Machine-learning estimates, not calculations

β-gallia in C2/m, No. 12, F–Mn defect pair (F_O–Mn_Ga) by estimated HSE06 (remark: shallow levels aren't counted) => ε(+1/+2) − Ev 1.17 eV
h-boron nitride in P6₃/mmc, No. 194, Ca–Mg defect pair (Ca_B–Mg_B) by estimated HSE06 (remark: shallow levels aren't counted) => ε(0/+1) − Ev 1.34 eV